Rough figures, taken from calculations and perturbed at random

HfO2 [Pca21], N on O's site next to Si on Hf's site | approximate HSE06 | E_B (neutral) 0.57 eV